Surrogate-model predictions:

Calculations on triclinic Dy<sub>9</sub>Cu<sub>3</sub>Ge<sub>4</sub>Ir<sub>3</sub>AuS<sub>28</sub> [No. 2] with ML-hybrid DFT (HSE06) (remark: 4f levels left out) yield an estimated energy band gap of 1.84 eV.
With ML-hybrid DFT (HSE06), we obtain for orthorhombic Cs<sub>3</sub>VPo<sub>4</sub> [No. 62] an estimated energy band gap of 1.45 eV.
With ML-hybrid DFT (HSE06), we obtain for monoclinic HgCdAsBr [No. 10] an estimated energy band gap of 1.82 eV.
With ML-hybrid DFT (HSE06), we obtain for triclinic K<sub>2</sub>SrHfCu<sub>2</sub>As<sub>6</sub> [No. 2] an estimated energy band gap of 0.56 eV.
Calculations on PbU4O12 [Pnnm] with ML-hybrid DFT (HSE06) yield an estimated energy band gap of 3.26 eV.
Calculations on monoclinic Ca<sub>2</sub>Sc<sub>13</sub>Te<sub>4</sub>Se<sub>9</sub> [No. 12] with ML-hybrid DFT (HSE06) yield an estimated energy band gap of 0.00 eV.
With ML-hybrid DFT (HSE06), we obtain for hexagonal Ta<sub>2</sub>BAs [No. 194] an estimated energy band gap of 0.00 eV.
With ML-hybrid DFT (HSE06), we obtain for triclinic Ba<sub>8</sub>Cu<sub>8</sub>TeRu<sub>7</sub>O<sub>40</sub> [No. 1] an estimated energy band gap of 1.16 eV.
With ML-hybrid DFT (HSE06), we obtain for monoclinic C<sub>6</sub>H<sub>2</sub>NF<sub>5</sub> [No. 9] an estimated energy band gap of 4.47 eV.
With ML-hybrid DFT (HSE06), we obtain for orthorhombic Cs<sub>3</sub>Ru<sub>2</sub>O<sub>4</sub> [No. 63] an estimated energy band gap of 1.14 eV.
With ML-hybrid DFT (HSE06), we obtain for rhombohedral Sr<sub>2</sub>Ca<sub>2</sub>CuNiSe<sub>6</sub> [No. 160] an estimated energy band gap of 0.00 eV.
Calculations on rhombohedral Ce<sub>2</sub>Cu<sub>2</sub>Si [No. 166] with ML-hybrid DFT (HSE06) yield an estimated energy band gap of 0.00 eV.
Calculations on orthorhombic ordered Mg<sub>0.875</sub>Zn<sub>0.125</sub>Sc<sub>2</sub>Se<sub>3</sub> [No. 71] with ML-hybrid DFT (HSE06) yield an estimated energy band gap of 0.00 eV.
Calculations on Pb2CuO2IBr [Cm] with ML-hybrid DFT (HSE06) yield an estimated energy band gap of 2.02 eV.
With ML-hybrid DFT (HSE06), we obtain for orthorhombic AgInSe<sub>2</sub> an estimated energy band gap of 1.09 eV.
With ML-hybrid DFT (HSE06), we obtain for rhombohedral Hg<sub>3</sub>CrO<sub>6</sub> [No. 160] an estimated energy band gap of 2.22 eV.
With ML-hybrid DFT (HSE06), we obtain for K2CeAcSe4 [P2/m] an estimated energy band gap of 3.16 eV.
Calculations on Ni3(PO4)2·8H2O [C2/m] with ML-hybrid DFT (HSE06) yield an estimated energy band gap of 5.73 eV.
With ML-hybrid DFT (HSE06), we obtain for orthorhombic Tb<sub>6</sub>As<sub>5</sub>PtS<sub>6</sub> [No. 46] (remark: 4f levels left out) an estimated energy band gap of 0.00 eV.
Calculations on monoclinic GaWF<sub>5</sub> [No. 15] with ML-hybrid DFT (HSE06) yield an estimated energy band gap of 2.65 eV.
With ML-hybrid DFT (HSE06), we obtain for SrCu6Sb4 [P-6] an estimated energy band gap of 0.00 eV.
With ML-hybrid DFT (HSE06), we obtain for monoclinic C<sub>15</sub>H<sub>15</sub>Br<sub>5</sub>Rb<sub>5</sub>N<sub>3</sub>S<sub>3</sub> [No. 8] an estimated energy band gap of 3.71 eV.
Calculations on triclinic Zr<sub>3</sub>TaTi<sub>21</sub>Tl<sub>3</sub>O<sub>52</sub> [No. 2] with ML-hybrid DFT (HSE06) yield an estimated energy band gap of 3.50 eV.
With ML-G0W0 with spin-orbit coupling, we obtain for Al2Te2Se [Cc] an estimated energy band gap of 3.03 eV.